# A fitted model's guesses for real and hypothetical materials (not calculations)

Compound; Space group; System; Functional; Remark; Result
Ta; Im-3m; dilute Ca solute; ML-DFT (r2SCAN); -; solution energy E_sol (elemental solute reference) 3.01 eV
a-CoGe (atomic ratio Co:Ge = 85:15); -; -; ML-DFT (r2SCAN); "a learned potential made the glass; the modulus is about 15% above a fully relaxed glass's"; elastic modulus (E) 144 GPa
HoRh6Sb4; No. 187; -; ML-DFT (r2SCAN); 4f levels left out; predicted VBM–CBM gap 0.00 eV
melt-quenched amorphous Te24.5Pb10.2Zn3O62.3; -; -; ML-r²SCAN+rVV10; a learned potential made the glass; energy of formation from the elements -1.18 eV atom⁻¹
Y4Zr3O12; No. 2; O vacancy migration, ion charge: -2, path: the easiest; ML-HSE06 on a learned potential's paths; -; barrier height for migration 0.82 eV
TiAl(101)/Cu2O(111) (cuprite type) stack; -; -; ML-r²SCAN+rVV10 with HSE06 band edges; -; Schottky barrier Φn 0.82 eV
BaWO3(SeO3); No. 2; -; ML-DFT (r2SCAN); -; modulus of elasticity in shear 26.6 GPa
C14H12O4; No. 2; at 300 K; ML-DFT (r2SCAN); -; kL (no isotope scattering) 1.94 W/m-K
Al2GeSiTe6; No. 162; (2-1-12) facet; ML-r²SCAN+rVV10; -; E_vac − E_VBM 5.14 eV
bilayer LuI3; -; -; ML-r²SCAN+rVV10; this method failed a lab check; separation energy per unit area 0.185 J m-2
Ba3Bi2WO9; No. 165; (0001) facet; ML-DFT (r2SCAN); -; E_vac − E_VBM 3.70 eV
interface of β-AlxIn1−xGaO3 (x = 0.75) with β-(AlxGa1−x)2O3 (x = 0.625) grown on β-Ga2O3(−201); -; -; an ML model of a dielectric-dependent hybrid with spin–orbit coupling; this method failed a lab check; valence band step from β-Al1.25Ga0.75O3 to β-Al0.75In0.25GaO3 0.34 eV
ZnFe5Au7; No. 42; (010) facet; ML-RPBE; -; RPBE adsorption energy of O 1.43 eV
In(101)/MgF2(100) (rutile type) stack; -; -; ML-r²SCAN+rVV10 with HSE06 band edges; -; Schottky barrier Φn 1.94 eV
Cu3Mg2AsO6; C2/m; -; ML-DFT (r2SCAN); -; static relative permittivity 8.7
neodymium(III) selenide; No. 62; -; ML-r²SCAN+rVV10; -; static relative permittivity 18.7